compound & space group & system & theory & remark & result \\
\hline
amorphous Zn69In16Ga15 oxide & - & - & ML-r2SCAN+rVV10 & a learned potential made the glass & Young's modulus (Y) 96 GPa \\
BeSiAs2 & I-42d & - & ML-HSEsol & without LO-TO splitting & highest Γ-point phonon frequency 560 1/cm \\
ordered BeTe0.5Se0.5 & I-42d & nitrogen incorporated on the tellurium sublattice & ML-HSE & further charges may be stable & acceptor ionization energy (0/-1) 0.09 eV \\
Al7Co7Bi2O17 & P-6m2 & native aluminum interstitial & ML-r2SCAN with HSE06 band edges & further charges may be stable & acceptor ionization energy (0/-1) 1.95 eV \\